compound, functional, valence band offset E_v(AlSb) − E_v(MgS) [eV]
AlSb(110)/hexagonal MgS(0001)A interface, ML-r2SCAN+rVV10 with HSE06 band edges, 2.5